Estimates, from a fitted model

Columns: ML-estimated C12 [GPa]; ML-estimated volume per atom [Å^3]; ML-estimated total thermal conductivity [W/(m K)]; ML-estimated melting point [K]; ML-estimated formation enthalpy per atom [eV/atom]
Mn0.6C0.4, 96 9.14 13 1700 -0.11
NiPd7, 160 14.37 70 1600 -0.02
Im-3m Nb0.99Rh0.01, 133 18.08 43 2700 -0.04
Ba3LuNi2, 13.0 37.3 4.7 880 -0.15
GeRh3, 184 13.79 12 1600 -0.36
Al0.64Ta0.36 (Im-3m, cubic), 107 16.31 18 2000 -0.25
F2, 3.57 15.15 2.3 78 -0.22
Cs0.96N0.04Fe3H6S2O14, 45.1 10.99 3.1 790 -1.5
CaIF, 17.7 25.0 2.3 1100 -3.0
CeAl2Ru2, 85 17.86 14 1700 -0.62
Ta4Si0.05C2.63, 158 12.56 29 3400 -0.69
Ca9Yb2ZnGe6O25, 68 13.70 3.1 2000 -2.9
Fe0.14Ni0.86, 154 11.04 110 1600 -0.07
Fe1.71Zr0.29O3, 150 10.66 5.7 1700 -2.0
EuIn14Ga3CuW6, 67 20.5 8 1200 -0.04
Cs2AgSbI6, 14.6 42.8 0.34 770 -0.9